Calculated results with some random noise added

compound  space group  case  functional  remark  result
zinc-blende SiGe  F-43m  first-neighbour pair formed by the Ge vacancy and substitutional C on the Si site, an ordered alloy  approximate HSE06  C_Si–v_Ge(-1) can rearrange into a lower defect; C_Si–v_Ge(-2) can rearrange into a lower defect  depth of the -1/-2 level below the CBM 0.5 eV
h-BN  P63/mmc  nearest-neighbour pair of N on the B sublattice and H at an interstitial site  approximate HSE06  at or just beyond a band edge in HSE06  transition level below conduction band (+2/+1) 6.2 eV
monoclinic ZrO2  -  Si on Zr's site next to Ti on Zr's site  approximate HSE06  the host may rearrange around Si_Zr–Ti_Zr(+2)  CBM-referenced depth of ε(+2/+1) 4.65 eV
diamond cubic Si  -  interstitial O atom as a nearest neighbour of one Pt atom in place of a host Si atom  approximate HSE06  -  charge transition level (0/-1) below the conduction band minimum 0.57 eV